{"formula": "Fe3Rh4Ag", "sg": "P4/mmm", "xc": "ML-DFT-r2SCAN", "interband ε2 at 1.5 eV": 35}
{"formula": "SrHgO", "sg": "P4/nmm", "xc": "ML-r²SCAN+rVV10", "interband ε2 at 1.5 eV": 3.6}
{"formula": "Sc5RuNa4", "sg": "P4/mmm", "xc": "ML-DFT-r2SCAN", "interband ε2 at 1.5 eV": 15}
{"formula": "La3Ir3O4", "sg": "I-43d", "xc": "ML-r²SCAN+rVV10", "interband ε2 at 1.5 eV": 5.9}
{"formula": "Y2Sc4Al9W9", "sg": "Cmmm", "xc": "ML-DFT-r2SCAN", "interband ε2 at 1.5 eV": 28}
{"formula": "ScPdBi2", "sg": "Cmcm", "xc": "ML-r²SCAN+rVV10", "interband ε2 at 1.5 eV": 28}
{"formula": "YBa5", "sg": "F-43m", "xc": "ML-DFT-r2SCAN", "interband ε2 at 1.5 eV": 16}
{"formula": "Sc6PtO2Se3", "sg": "C2/m", "xc": "ML-DFT-r2SCAN", "interband ε2 at 1.5 eV": 13}
{"formula": "La2Si", "sg": "Cmce", "xc": "ML-r²SCAN+rVV10", "interband ε2 at 1.5 eV": 26}
{"formula": "UCuAl2", "sg": "Cmcm", "xc": "ML-DFT-r2SCAN", "interband ε2 at 1.5 eV": 30}
{"formula": "Pd2SnSe3", "sg": "P-3m1", "xc": "ML-r²SCAN+rVV10", "interband ε2 at 1.5 eV": 24}
{"formula": "Ba2Ge", "sg": "Cmcm", "xc": "ML-DFT-r2SCAN", "interband ε2 at 1.5 eV": 14}
{"formula": "TiNi4Pd", "sg": "F-43m", "xc": "ML-DFT-r2SCAN", "interband ε2 at 1.5 eV": 42}
{"formula": "LaNbB", "sg": "P4/nmm", "xc": "ML-DFT-r2SCAN", "interband ε2 at 1.5 eV": 23}
{"formula": "Ti6RhSe2", "sg": "P-62m", "xc": "ML-DFT-r2SCAN", "interband ε2 at 1.5 eV": 37}
{"formula": "AgPtGe", "sg": "Cmcm", "xc": "ML-DFT-r2SCAN", "interband ε2 at 1.5 eV": 22}
{"formula": "SrPd6Ga6", "sg": "Immm", "xc": "ML-DFT-r2SCAN", "interband ε2 at 1.5 eV": 24}
{"formula": "Rh6Si", "sg": "R-3m", "xc": "ML-DFT-r2SCAN", "interband ε2 at 1.5 eV": 43}
{"formula": "V2CrPd3In2", "sg": "Pn-3m", "xc": "ML-DFT-r2SCAN", "interband ε2 at 1.5 eV": 20}
{"formula": "Ca5Ti2Pd", "sg": "I4/mcm", "xc": "ML-DFT-r2SCAN", "interband ε2 at 1.5 eV": 19}
{"formula": "Ca5Zn3Ag2Sn7Rh", "sg": "P-4m2", "xc": "ML-DFT-r2SCAN", "interband ε2 at 1.5 eV": 15}
{"formula": "CaSi5", "sg": "P6/mmm", "xc": "ML-DFT-r2SCAN", "interband ε2 at 1.5 eV": 14}
{"formula": "SrCa8", "sg": "I4/mmm", "xc": "ML-DFT-r2SCAN", "interband ε2 at 1.5 eV": 8}
{"formula": "AgAu2", "sg": "Pmmn", "xc": "ML-DFT-r2SCAN", "interband ε2 at 1.5 eV": 2.8}